Compound; Symmetry; System; Functional; Remark; Result
Se3 Tl2 V1; Cmcm, #63; (201) surface; ML-r2SCAN meta-GGA; -; surface formation energy 0.2 J m⁻²
Al1 Mg1 N1 O1; Pmn2_1, #31; -; ML-r2SCAN meta-GGA; -; electronic contribution to the dielectric constant from r2SCAN 3.5
amorphous Y45Ge26La15Ti14 oxynitride with 16% N; -; -; ML-r2SCAN meta-GGA; a learned potential made the glass; estimated gap with tail states 3.0 eV
hexagonal Er(0001) contact to cubic MgS(100); -; -; ML-r²SCAN+rVV10 with HSE06 band edges; "this method failed a lab check; 4f levels left out"; E_c − E_F at the interface 0.4 eV